Surrogate-model predictions

Formula; Theory; Remark; Work of separation per unit area [J/m2]
I-4 Ni3P(100) on Pnma NiSi(001); ML-r²SCAN+rVV10; -; 3.37
Ru(10-11) on LaH₂(110); ML-r²SCAN+rVV10; -; 2.42
YPt₂(110) on InSb(110); ML-r²SCAN+rVV10; this method failed a lab check: work of separation; 2.06
Mn₂Au(001) on PdCu₃(100); ML-r²SCAN+rVV10; -; 2.96
P63/mmc Be(0001) on P42/mbc SeO2(100); ML-r²SCAN+rVV10; this method failed a lab check: work of separation; 1.44
VTc(110) on ZnSnSb₂(110); ML-r²SCAN+rVV10; this method failed a lab check: work of separation; 2.44
LaB₆(111) on ZnO(11-20); ML-r²SCAN+rVV10; this method failed a lab check: work of separation; 1.51
Al(110) on Cu₂CdSnTe₄(001); ML-r²SCAN+rVV10; this method failed a lab check: work of separation; 0.86
Ru₂B₃(10-10) on PtIn₂(110); ML-r²SCAN+rVV10; -; 2.64
P63/mmc K3P(0001) on Fddd RuGa2(001); ML-r²SCAN+rVV10; -; 0.85
R-3m Ti8C5(0001) on P42/ncm AuI(001); ML-r²SCAN+rVV10; this method failed a lab check: work of separation; 2.08
PtSe₂(0001) on SrSn₂As₂(0001); ML-r²SCAN+rVV10; -; 0.38